Estimates, from a fitted model

For each compound: ML-estimated atomic volume Ω [Å³ per atom]; ML-estimated highest phonon frequency ω_max [cm⁻¹]; ML-estimated linear thermal expansivity [10⁻⁶/K]; ML-estimated Vickers hardness H_V [GPa]
K₃TiI₃NO₉ = 18.31 1033 29.8 1.60
Ba2YbNbCe0.0072Sm0.0108O6.036 = 14.75 756 8.5 8.3
Li₅Co₂Se₅ = 19.35 370 21.1 1.93
H₁₂C₈FeS₄ (#2) = 11.36 3020 26.1 1.45
TmRbSe2 = 29.5 182 16.2 1.63
Li₃Cd₂ = 19.21 328 34.2 0.83
ReNiBiO₆ = 12.75 911 11.0 4.97
Sr₂CdV₅ = 21.4 295 11.9 3.42
Ce₂TlCu = 27.0 142 15.3 1.90
CaNaO₁₀Te₃V = 14.88 865 15.7 4.17
SrCsZrF₇ = 17.13 593 20.4 2.34
CoAgP₂ = 14.89 445 10.3 5.7
KLaNiO₃ = 15.10 647 14.9 5.00
TaCl₆O₂ = 24.7 933 29.5 1.31
CeH₁₂Se₂NO₁₂ = 10.45 2747 24.1 1.35
MgGaH₅ = 11.42 2043 19.7 2.29